Neural-network predictions for known or invented materials

Si4BC4Sb [R3m] / ML-HSE06 with spin-orbit coupling where it matters, averaged at 300 K, over all directions / average hole effective mass (HSE06): 0.45 m₀
La3AsSe6 [Cmc21] / ML-r²SCAN+rVV10, without spin-orbit coupling, averaged at 300 K, over all directions / direction-averaged hole mass: 1.57 m₀
Mg2BO4H [P21] / ML-r²SCAN+rVV10 / hole mass: 6.6 m₀
Ca3(AsO4)2 (calcium orthoarsenate) [R-3m] / ML-r²SCAN+rVV10 / hole mass: 2.81 m₀